Ti0.9Ca0.1O1.9 on GaSb
functional: ML-r²SCAN with hybrid band edges
remark: a learned potential made the glass; this method failed a lab check
ΔE_c (barrier for electrons): 0.88 eV

Hf0.9Sc0.1O1.95 on AlGaAs2
functional: ML-r²SCAN with hybrid band edges
remark: a learned potential made the glass; this method failed a lab check
ΔE_c (barrier for electrons): 1.34 eV